{"compound": "V6CuNi7S24", "space_group": "P-42m", "method": "ML-r2SCAN+rVV10", "net magnetic moment μ [Bohr magnetons per atom]": 0.015}
{"compound": "GeMn3O7", "space_group": "R-3, #148", "method": "ML-r2SCAN+U shifted to the HSE06 gap", "E_onset (direct absorption, α = 10/μm) [eV]": 2.58}
{"compound": "Ta8Ir8Cu3Ga3Sn5", "space_group": "R3m", "method": "ML-r²SCAN", "elastic modulus (E) [GPa]": 192}
{"compound": "RbKZn2As2", "space_group": "P-3m1", "method": "ML-r2SCAN+SOC", "VB spin splitting [meV]": 0.00}
{"compound": "Hg3LaAs3", "space_group": "R-3, #148", "method": "ML-r2SCAN+rVV10 and r2SCAN", "hole polaron effective mass [m_0]": 0.301}
{"compound": "La6AsP2N3", "space_group": "C2/m, #12", "method": "ML-r2SCAN+rVV10", "transverse contraction ratio": 0.272}
{"compound": "La2Y3Tl3SnBr12O7", "space_group": "P21/c", "method": "ML-r2SCAN+rVV10 shifted to the HSE06 gap", "static electronic birefringence": 0.061}
{"compound": "IrYGe3", "space_group": "I4mm, #107", "method": "ML-r²SCAN", "stiffness coefficient c66 [GPa]": 46.3}
{"compound": "FeMn2SiN", "space_group": "Cmcm", "method": "ML-r²SCAN", "vibrational free energy F_vib at T = 50 K [meV per atom]": 53.9}
{"compound": "Mn2ScB4", "space_group": "Immm, #71", "method": "ML-r²SCAN", "cohesive energy including spin-orbit coupling [eV/atom]": 5.65}
{"compound": "Cr4Fe2O9", "space_group": "P-3c1, #165", "method": "ML-r2SCAN+U shifted to the HSE06 gap", "static index of refraction (electronic only)": 2.32}
{"compound": "Mg2Zn2SiGeO8", "space_group": "P-1", "system": "at 300 K", "method": "ML-r2SCAN+U", "median free path ℓ of the phonons that carry heat [nm]": 73}